# Output of a DFT surrogate for materials that may not exist (not calculations)

1. GdNaOSe (space group R-3): ML-r2SCAN D_calc 5.62 g/cc
2. Fm-3m CaF2(111) on Fm-3m CaTe(100): ML-r2SCAN+rVV10 with HSE06 band edges conduction band step from CaTe to CaF2 1.76 eV